Estimates, from a fitted model

For each compound: ML-estimated refractive index; ML-estimated bulk modulus [GPa]; ML-estimated high-frequency dielectric constant
Y$_4$SN$_2$O$_2$ is 2.3 113 5.1
TiCdSiS5 is 2.8 45.3 7.4
Sr$_2$HoPO$_6$ is 1.8 143 3.38
Na$_2$H$_2$SO$_5$ (P2$_1$) is 1.5 31.4 2.15
ZnAlTiO4(OH) is 2.0 131 3.77
Rb2Ba2(TeO4)3 is 1.8 76 3.42
Na$_{0.9}$I$_{0.1}$BrO$_3$ is 1.7 28.2 2.79
LaNa3Se3 (R3m) is 2.2 32.6 4.74
Sr$_3$Al$_2$Ge$_3$O$_{12}$ is 1.8 141 3.18
Zr$_{0.66}$Y$_{0.34}$O$_{1.893}$ is 2.1 161 4.39
Na$_{0.02}$Li$_{0.98}$Cl is 1.7 33.8 2.76
K$_2$BaAlF$_7$ is 1.4 42.4 2.00
K$_2$Ca$_2$Ru$_3$O$_9$ is 2.1 124 7.1
CsY(WO$_4$)$_2$ is 2.0 102 4.09
LiClO$_3$ is 1.6 27.4 2.49
Ca$_{0.035}$Hf$_{0.0263}$Zr$_{0.0088}$In$_{0.93}$N is 2.8 130 6.6